Surrogate-model predictions

{"formula": "rhombohedral Y6WO12(01-12) covered by orthorhombic niobium monoboride (010)", "xc": "surrogate r²SCAN+rVV10", "remark": "this method failed a lab check: work of separation", "ideal work of separation (W_sep) [J/m2]": 2}
{"formula": "Pnma Ni2Si(100) on I-42m Zr3GeO8(001)", "xc": "surrogate r²SCAN+rVV10", "remark": "this method failed a lab check: work of separation", "ideal work of separation (W_sep) [J/m2]": 1.7}
{"formula": "cubic ScPt(110) covered by fluorite-type nickel disilicide (110)", "xc": "surrogate r²SCAN+rVV10", "ideal work of separation (W_sep) [J/m2]": 2.5}
{"formula": "L12 NbIr3(110) covered by orthorhombic zirconium monosilicide (010)", "xc": "surrogate r²SCAN+rVV10", "ideal work of separation (W_sep) [J/m2]": 4.8}
{"formula": "cubic indium antimonide (100) covered by cubic ScPt3(100)", "xc": "surrogate r²SCAN+rVV10", "remark": "this method failed a lab check: work of separation", "ideal work of separation (W_sep) [J/m2]": 2.8}
{"formula": "monoclinic Nb2Se3(10-1) covered by hexagonal hafnium(10-10)", "xc": "surrogate r²SCAN+rVV10", "ideal work of separation (W_sep) [J/m2]": 2.3}
{"formula": "P21/c Pt5Se4(001) on P-6m2 ZrTe(11-20)", "xc": "surrogate r²SCAN+rVV10", "ideal work of separation (W_sep) [J/m2]": 1.5}
{"formula": "Pm-3m MgAu(111) on Pmmn Cu3Al(100)", "xc": "surrogate r²SCAN+rVV10", "ideal work of separation (W_sep) [J/m2]": 2.4}
{"formula": "α-GaGeTe(0001) covered by enargite Cu3AsS4(010)", "xc": "surrogate r²SCAN+rVV10", "ideal work of separation (W_sep) [J/m2]": 0.3}
{"formula": "tetragonal tantalum dioxide (110) covered by orthorhombic scandium monogermanide (001)", "xc": "surrogate r²SCAN+rVV10", "ideal work of separation (W_sep) [J/m2]": 1.7}
{"formula": "orthorhombic SrNbO3(010) covered by cubic SrMg(100)", "xc": "surrogate r²SCAN+rVV10", "ideal work of separation (W_sep) [J/m2]": 2.1}
{"formula": "zinc-blende zinc telluride (110) covered by orthorhombic scandium(III) selenide (001)", "xc": "surrogate r²SCAN+rVV10", "ideal work of separation (W_sep) [J/m2]": 0.3}
{"formula": "hexagonal gallium nitride (10-10) covered by orthorhombic LaAsTe(100)", "xc": "surrogate r²SCAN+rVV10", "ideal work of separation (W_sep) [J/m2]": 1.1}
{"formula": "cubic rubidium bromide (110) covered by bcc tantalum(100)", "xc": "surrogate r²SCAN+rVV10", "remark": "this method failed a lab check: work of separation", "ideal work of separation (W_sep) [J/m2]": 0.5}
{"formula": "tetragonal potassium tetrachloropalladate(II) (001) covered by rhombohedral alumina(01-12)", "xc": "surrogate r²SCAN+rVV10", "ideal work of separation (W_sep) [J/m2]": 0.4}
{"formula": "cubic lanthanum oxide (110) covered by L21 Co2FeAl(110)", "xc": "surrogate r²SCAN+rVV10", "remark": "this method failed a lab check: work of separation", "ideal work of separation (W_sep) [J/m2]": 1.1}
{"formula": "monoclinic hafnium oxide (11-1) covered by hexagonal titanium monoselenide (10-10)", "xc": "surrogate r²SCAN+rVV10", "remark": "this method failed a lab check: work of separation", "ideal work of separation (W_sep) [J/m2]": 1}
{"formula": "β-Ta2N(0001) covered by fluorite-type PtIn2(111)", "xc": "surrogate r²SCAN+rVV10", "ideal work of separation (W_sep) [J/m2]": 3}
{"formula": "Pm-3m MgAu(110) on P6422 TaSi2(10-11)", "xc": "surrogate r²SCAN+rVV10", "ideal work of separation (W_sep) [J/m2]": 2.1}
{"formula": "orthorhombic diniobium carbide (011) covered by bcc tungsten(110)", "xc": "surrogate r²SCAN+rVV10", "ideal work of separation (W_sep) [J/m2]": 3.8}
{"formula": "trigonal tin disulfide (0001) covered by cubic LaRh2(111)", "xc": "surrogate r²SCAN+rVV10", "remark": "this method failed a lab check: work of separation", "ideal work of separation (W_sep) [J/m2]": 1.9}
{"formula": "hexagonal vanadium diboride (10-11) covered by fcc palladium(110)", "xc": "surrogate r²SCAN+rVV10", "ideal work of separation (W_sep) [J/m2]": 3.7}
{"formula": "tetragonal Ca4Sb2O(001) covered by monoclinic magnesium tungstate (010)", "xc": "surrogate r²SCAN+rVV10", "ideal work of separation (W_sep) [J/m2]": 0.9}
{"formula": "MAX-phase Ti2GaN(0001) covered by hexagonal titanium diboride (10-11)", "xc": "surrogate r²SCAN+rVV10", "ideal work of separation (W_sep) [J/m2]": 4.8}